Surrogate-model predictions

- hexagonal Tc(10-10) grown on orthorhombic Ir<sub>3</sub>Si<sub>4</sub>(100): ML-estimated r2SCAN+rVV10 work of separation W<sub>sep</sub> 4.22 J/m²